Learned estimates of DFT results for materials that may not exist (not first-principles results):

We ran ML-r2SCAN + SOC on apatite-type Sr₁₀(PO₄)₆S and found that its r2SCAN gap with SOC is 3.9 eV.
When FeZn₇Be₈ in Fd3̄m is calculated with ML-r²SCAN, the largest local moment is 2.0 μB.
We ran ML-r²SCAN on La3PdGa5 in P-62m and found that its interband part of Im ε(ω) at a photon energy of 1 eV is 35.
We ran ML-r2SCAN+rVV10 on a cubic BAs(110)/tetragonal AlGaAs₂(100) [zincblende (110)] junction and found that its interface dipole is 0.6 eV.
When BaZn₆As₄ in P6̄m2 is calculated with ML-r²SCAN, the width of the hyperbolic frequency range is 0.00 eV.
When CoPd₄Se₈ in F4̄3m is calculated with ML-r²SCAN, the bulk modulus B is 55 GPa.
When Co₂Se in Pnma is calculated with ML-r²SCAN, the optical absorption per unit volume of a small spherical particle in water between 400 and 700 nm is 14 μm²/μm³.
We ran ML-r2SCAN+rVV10 shifted to the HSE06 gap on Re₂Bi₄O₁₃ in P1̄ and found that its n(0) is 2.4.